Surrogate-model predictions for real and hypothetical materials (not first-principles results).

| compound | theory | remark | work of separation [J/m²] |
|---|---|---|---|
| Fd-3m MgCu2(100) on Fddd TiGe2(001) | ML-r2SCAN+rVV10 | this method failed a lab check | 2.77 |
| NaCl-type HoAs(100) grown on monoclinic Nb2O5(100) | ML-r2SCAN+rVV10 | this method failed a lab check | 0.95 |
| hexagonal Ti2AlC(0001) grown on perovskite YScO3(110) | ML-r2SCAN+rVV10 | this method failed a lab check | 2.36 |
| P21/m TaSe3(001) on Fm-3m ZrO2(110) | ML-r2SCAN+rVV10 | this method failed a lab check | 0.51 |
| tetragonal Ba2PbO4(001) grown on hexagonal NbB2(10-11) | ML-r2SCAN+rVV10 | this method failed a lab check | 1.80 |
| Pm-3n Nb3Ge(100) on P6/mmm MgB2(10-11) | ML-r2SCAN+rVV10 | this method failed a lab check | 3.20 |
| cubic TiPtGe(110) grown on hexagonal Zr5Ge3(10-10), lattice match 2 | ML-r2SCAN+rVV10 | this method failed a lab check | 3.83 |
| bcc Nb(110) grown on monoclinic TaON(11-1) | ML-r2SCAN+rVV10 | this method failed a lab check | 3.13 |
| tetragonal TiAl(101) grown on γ-Bi2MoO6(120) | ML-r2SCAN+rVV10 | this method failed a lab check | 2.88 |
| P6/mmm HfB2(10-11) on Fm-3m HfN(100) | ML-r2SCAN+rVV10 | this method failed a lab check | 2.81 |
| Fm-3m Co2MnAl(100) on Pnma Bi2S3(100) | ML-r2SCAN+rVV10 | this method failed a lab check | 2.34 |
| rhombohedral AlF3(01-12) grown on cubic Cs2TeCl6(111) | ML-r2SCAN+rVV10 | this method failed a lab check | 0.27 |